Formula & Space group & System & Method & Remark & Result \\
\hline
Ba3Sc4Bi2Se12 & P21 & - & ML-r²SCAN & - & bulk modulus 43.9 GPa \\
In0.25Ga0.75As/AlAs0.875P0.125 on In0.9375Al0.0625As(001) & - & - & ML-HSE06 + spin-orbit coupling & this method failed a lab check & electron barrier from the first layer into the second 0.60 eV \\
BiLa on a-ZrO$_2$ & - & - & ML-r²SCAN & a learned potential made the glass; this method failed a lab check & effective work function 3.55 eV \\
N$_2$ThTi & Pnma & - & ML-r²SCAN & - & plasma frequency 2.47 eV \\
Hf2Si on Ge(001) & - & - & ML-r²SCAN & - & interface energy 0.79 J/m² \\
KSbSe$_2$ & C2/c & - & ML-HSE06+D3 & - & energy of formation -0.77 eV/atom \\
Al$_3$N$_4$Sc & Fm$\bar{3}$m & (110)-oriented surface, from the bulk band edges & ML-HSE & - & ionization energy 5.31 eV \\
RaAc2O4 & Fd-3m & - & ML-HSE & - & estimated band gap 3.83 eV \\
Ac6TeO12 & R-3 & - & ML-r2SCAN+rVV10 & - & estimated band gap 3.16 eV \\
Ca$_{0.5}$Pb$_{0.5}$Zr$_{0.75}$Hf$_{0.25}$O$_3$/La$_{0.5}$Y$_{0.5}$LuO$_3$ heterostructure on Ba$_{0.5}$Pb$_{0.5}$TiO$_3$(001) & - & - & an ML model of a dielectric-dependent hybrid + spin-orbit coupling & this method failed a lab check & hole barrier from the first layer into the second 0.56 eV \\
RbSmS$_2$ (0001) [R$\bar{3}$m]/sodium bromide (100) [Fm$\bar{3}$m] stack, lattice match 2 & - & - & ML-r2SCAN+rVV10 & this method failed a lab check & work of separation 0.12 J/m² \\
AlF$_6$Mg & R$\bar{3}$ & - & ML-r²SCAN & - & shear modulus 33.0 GPa \\